Rough figures, taken from calculations and perturbed at random

When a complex of sulfur in place of one arsenic atom and a V_Ga vacancy in CuAu-I ordered InGaAs2 (P-4m2) (an ordered alloy) is calculated with approximate HSE06 (remark: S_As–v_Ga(0) may not be converged), the 0/-1 level relative to the VBM is 0.32 eV. When the interstitial K atom in the +1 charge state in SnO2 (P42/mnm) (rutile) is calculated with approximate HSE06, the rate-limiting migration barrier (along [0 0 1]) is 0 eV. We ran approximate HSE06 on the Sr_Hf substitutional defect next to an interstitial F atom in monoclinic HfO2 (remark: Sr_Hf–F_i(0) can rearrange into a lower defect; the host may rearrange around Sr_Hf–F_i(0); Sr_Hf–F_i can rearrange into a lower defect; the host may rearrange around Sr_Hf(0); the host may rearrange around F_i(0); F_i can rearrange into a lower defect) and found that its pair binding energy (Sr_Hf(0) + F_i(0) → Sr_Hf–F_i(0)) is 1.63 eV. When the C_O-Zr_In complex in bixbyite In2O3 (Ia-3) is calculated with approximate HSE06 (remark: C_O–Zr_In(+2) has rearranged away from the named sites), the position of the +2/0 level above the VBM is 2.76 eV.